# Machine-learning estimates for materials that may not exist (not simulated directly)

With ML-DFT (r2SCAN), we obtain for the (111) surface of NbMoC (space group Fdd2) an E$_{vac}$ − E$_F$ of 3.7 eV.
With ML-DFT (r2SCAN), we obtain for Al24 Ge5 O48 Tc1 (space group No. 10) a shear modulus of 107 GPa.
With ML-r2SCAN with hybrid band edges, we obtain for the a-Al$_{0.8}$B$_{0.2}$O$_{2.06}$N$_{0.23}$/SiGe heterojunction (remark: a learned potential made the glass; this method failed a lab check) a CBO (Al$_{0.8}$B$_{0.2}$O$_{2.06}$N$_{0.23}$ − SiGe) of 2.3 eV.
With ML-hybrid DFT (HSE06), we obtain for the La1 O4 P1 (010) surface (space group No. 63) (from the bulk band edges) a VBM depth below vacuum of 8.4 eV.
With ML-r2SCAN+rVV10, we obtain for CdZn3S4 (space group Pmn21) a shear modulus of 29 GPa.
With ML-r2SCAN+rVV10, we obtain for a film of antifluorite Ir$_2$P(100) on cubic TiN(100), coincidence cell 2 (remark: this method failed a lab check) a W$_{sep}$ of 3.4 J m⁻².
With ML-DFT (PBEsol), we obtain for Cu1 Sb4 Se8 (space group No. 216) a room-temperature resistivity of 123 μΩ cm.
With ML-r2SCAN+rVV10, we obtain for a film of cubic CaS(100) on rhombohedral Ni$_3$Se$_2$(10$\bar{1}$1), coincidence cell 2 (remark: this method failed a lab check) a W$_{sep}$ of 0.6 J m⁻².
With ML-DFT (r2SCAN), we obtain for amorphous Zr74Ta26 oxide (remark: a learned potential made the glass) a total dielectric constant (electronic + ionic) of 23.
Calculations on amorphous W$_{40}$Ta$_{12}$B$_{39}$N$_9$ (at.%) with ML-DFT (r2SCAN) (remark: a learned potential made the glass; the modulus is about 15% above a fully relaxed glass's) yield an E of 293 GPa.
Calculations on ZrS$_2$ monolayer in contact with Cu(111) with ML-r2SCAN+rVV10 with HSE06 band edges (remark: this method failed a lab check) yield an electron barrier height of 0.3 eV.
Calculations on bilayer SnAsHO3 with ML-r2SCAN+rVV10 (remark: this method failed a lab check) yield a work of separation W$_{sep}$ of 0.33 J m⁻².
Calculations on a film of α2-Ti$_3$Al(0001) on rhombohedral NaYS$_2$(10$\bar{1}$4) with ML-r2SCAN+rVV10 (remark: this method failed a lab check) yield a W$_{sep}$ of 1.4 J m⁻².
With ML-r2SCAN+rVV10, we obtain for the Ga1 Li1 Mg2 Se4 (001) surface (space group No. 121) a specific surface energy of 0.8 J m⁻².
With ML-r2SCAN+rVV10, we obtain for a film of TiSi$_2$(001) [Cmcm] on orthorhombic Sb$_2$Se$_3$(100) (remark: this method failed a lab check) a W$_{sep}$ of 0.8 J m⁻².
Calculations on As1 Fe1 Mn1 Ru1 (space group No. 216) with ML-DFT (r2SCAN) yield a shear modulus of 72 GPa.
With ML-r2SCAN+rVV10, we obtain for Ta2TeS3 (space group Imm2) a predicted bandgap energy of 0.0 eV.
With ML-hybrid DFT (HSE06), we obtain for $\mathrm{Va_{N}}$ in Lu1 N1 O3 Se1 (space group No. 11) (remark: further charges may be stable) a (0/1+) CTL above the VBM of 2.5 eV.
With ML-r2SCAN+rVV10, we obtain for Y2TaS5 (space group R-3m) a formation enthalpy of -1.8 eV per atom.
Calculations on Ba1 La1 Li1 S2 Se1 (space group No. 15) with ML-r2SCAN+rVV10 yield an effective mass of electrons of 0.6 m_e.
Calculations on the Si$_{1-x}$Ge$_x$ (x = 0.65625)/Si$_{1-x}$Ge$_x$ (x = 0.84375) interface, strained to Si$_{0.5}$Ge$_{0.5}$ (001) with ML-HSE06 + SOC (remark: this method failed a lab check) yield a CBO (Si$_{0.15625}$Ge$_{0.84375}$ − Si$_{0.34375}$Ge$_{0.65625}$) of 0.1 eV.
With ML-DFT (r2SCAN), we obtain for B2 Ga5 Ge1 (space group No. 140) an unscreened plasma frequency of 5.7 eV.
Calculations on amorphous AlInO3 on 4H-SiC with ML-r2SCAN with hybrid band edges (remark: a learned potential made the glass; this method failed a lab check) yield a CBO (AlInO$_3$ − 4H-SiC) of -1.4 eV.
Calculations on the interchange of one Al atom and one Nd atom in NdAl3N4 (neodymium aluminum nitride) (space group #215) (charge: 0) with ML-DFT (r2SCAN) yield a formation energy of a close antisite pair of 0.4 eV.